# Machine-learning estimates for known or invented materials (not calculations)

Compound; Symmetry; System; Functional; Remark; Result
GaPO2S2; P1; -; ML-r²SCAN; -; predicted band gap 3.65 eV
NaSbS2 (sodium antimony disulfide); R-3m; -; ML-r2SCAN+rVV10 and HSE06; -; electronic contribution to the dielectric constant 8.5
AlSiP3; Pnma; Ge_P, Δμ at the growth limit of lowest defect ΔHf; ML-r2SCAN with HSE06 band edges; further charges may be stable; formation energy with the Fermi level at midgap 1.00 eV
PdSi on top of AlN(000-1); -; -; ML-r2SCAN with HSE06 band edges; this method failed a lab check; ΦBn 2.29 eV
CrB on top of SiGe(110); -; -; ML-r2SCAN with HSE06 band edges; this method failed a lab check; ΦBn 0.62 eV
Y2MnS4; Cmc21; (010)-oriented surface, from the bulk band edges; ML-r²SCAN; -; ionization potential (IP) 6.08 eV
CaSb2O6 (calcium metaantimonate); C2/m; vacancy-mediated calcium self-diffusion, ion charge: 2, path: the easiest; ML-r2SCAN on a learned potential's paths; -; migration barrier Em 2.16 eV
Sr5LaO6; C2/m; -; ML-r²SCAN; without LO-TO splitting; highest-frequency Γ mode without LO–TO splitting 415 cm⁻¹
spinel Mg2GeO4(110) deposited on rock-salt KI(110); -; -; ML-r2SCAN+rVV10 with HSE06 band edges; -; VBO (Mg2GeO4 relative to KI) -1.47 eV
Na3Li2Lu5Mo10O40; Cm; -; ML-r²SCAN; -; electron effective mass 7.1 m₀
NbC(100)/single-layer α-In2Se3 (octahedral In down) junction; -; -; ML-r2SCAN+rVV10 with HSE06 band edges; this method failed a lab check; ΦBn -0.53 eV
orthorhombic Ta3N5(110) deposited on TiO2(110) (P42/mnm); -; -; ML-r2SCAN+rVV10 with HSE06 band edges; -; VBO (Ta3N5 relative to TiO2) 1.66 eV
YCo5P3; Pnma; (001)-oriented surface; ML-r2SCAN+rVV10; -; specific surface energy 2.24 J m-2
K2CuTaSe4; Fddd; (001) surface; ML-r²SCAN; -; nitrogen adsorption energy calculated with the r²SCAN functional 2.28 eV
film of fcc Ag(111) on trigonal MgBe2N2(0001); -; -; ML-r2SCAN+rVV10; this method failed a lab check; work of separation 0.75 J m-2
Si52C38H10 glass (ρ = 1.963 g/cm³); -; -; ML-r2SCAN+rVV10; a learned potential made the glass; Young's modulus (Y) 104 GPa